Task: estimate the ML-r²SCAN result for VB on BP(110).
Answer: specific interface energy γi 2.64 J/m^2

Task: estimate the ML-r²SCAN result for Ni2Ga3 on top of CdS(10-10).
Answer: specific interface energy γi 1.00 J/m^2

Task: estimate the ML-r²SCAN result for PtSn on InP(110).
Answer: specific interface energy γi 0.72 J/m^2

Q: What does ML-r²SCAN give for NbIr3 on top of SiGe(100)?
A: The specific interface energy γi is 0.42 J/m^2.